Estimated by a model fitted to DFT

## 4H-SiC, complex of a F_C substitution and a cobalt atom at an interstitial site
surrogate HSE06 results
remark: shallow levels aren't counted
position of the +3/+2 level above the VBM: 0.18 eV

## m-HfO2, N-on-O substitution with interstitial Be as its nearest neighbour
estimated HSE06 results
remark: shallow levels aren't counted
ε(+1/-1) above the valence band maximum: 4.82 eV

## corundum (Al2O3), W at an Al site beside Fe in place of one Al atom
ML-HSE06 results
remark: shallow levels aren't counted
transition level above valence band (-2/-3): 7.59 eV